Output of a DFT surrogate for possibly hypothetical materials (not simulated directly):

NaYSe2 [R-3m], (0001) surface, from the bulk band edges / ML-r2SCAN+rVV10 / ionization potential 3.41 eV